Every entry in this file is a machine-learned estimate of what the listed functional would return, not a calculated or measured result. Some random noise has been added.

We consider an extra O atom between lattice sites at the interface of Si(001) with an overlayer of Pt5Ga3 (relaxed from COD 1523253) (remark: an idealized interface), for which the estimated r2SCAN segregation energy (minimum dopant energy over interface sites minus its energy within the semiconductor) is about -0.3 eV.
The estimated r2SCAN+rVV10 functional places the work of separation for a layer of Sb(0001) on a substrate of Hf-ended aluminium diboride-type HfB2(0001) with C at an areal density of 5.9 nm^-2 sandwiched between them (remark: this method has passed no lab check, and failed one on pairs that react) at 1.38 J/m2.
Estimated r2SCAN energy of segregation (dopant at the optimal interface site minus dopant in the semiconductor) for TiNi2Ga on Si(111) with one N atom in an interstitial position at the interface (remark: an idealized interface): about -0.1 eV.
We report the estimated r2SCAN+rVV10 work of separation (relaxed, with the impurity staying on whichever surface gives the lower energy) for the CuAu(101)/LiF(001) (rock salt structure) interface with 11.4 atoms/nm² of C (remark: this method failed a lab check: a work of adhesion's change between two substrates) as about 0.4 J/m².
For a system consisting of Ca(001) on WC-ended ζ-Fe2N-type W2C(110) with 1.2e15 atoms/cm² of F where the two meet (remark: not checked against measurements), the estimated r2SCAN impurity-modified work of separation is about 2.2 J/m².
Property: best-site segregation energy; system: one C atom in an interstitial position where Ir meets Si(111) (remark: an idealized interface); estimated r2SCAN value: -2.8 eV.
The predicted bulk-to-interface segregation energy for B substituting for Ge at the boundary between Ge(111) and a film of ZrRu (remark: an idealized interface), using estimated r2SCAN, is -0.42 eV.
Here the dopant segregation energy (positive if the dopant prefers the semiconductor interior to every interface site) for the Al interstitial where Cr meets Si(001) (remark: an idealized interface) is given by estimated r2SCAN as -3.2 eV.
As for an interface holding a sheet density of 6.0e14 C atoms per cm² between Ag(001) and C40-type NbSi2(11-21) (remark: this method has passed no lab check, and failed one on pairs that react), the work of adhesion (energy per area to part the interface into relaxed surfaces, leaving the impurity where the energy is lower) with estimated r2SCAN+rVV10 comes out at 2.0 J/m2.
Evaluating the segregation energy (final minus initial energy as the dopant leaves the semiconductor interior for the best interface site) for an extra B atom between lattice sites at the junction of amorphous Ga0.7La0.3O1.5 and Si(001) (remark: an idealized interface; a learned potential made the glass) with estimated r2SCAN gives about -2.65 eV.
According to estimated r2SCAN, the relaxed work of adhesion for Pd(111) on rutile-type IrO2(110) with an amount of Cl equivalent to 3/4 ML between them (remark: not checked against measurements) equals 1.3 J/m2.
The estimated HSE06 neutral-pair binding energy (positive when the pair is more stable than its separate neutral parts) for Se at a site normally held by O and C at a site normally held by Si side by side in orthorhombic Si2N2O is 1.9 eV.
